Estimates, from a fitted model

At 300 K, CuZnN has an ML-estimated lattice thermal conductivity of 13.8 W/(m K).
At 300 K, SiHgSe3 has an ML-estimated lattice thermal conductivity of 0.89 W/(m K).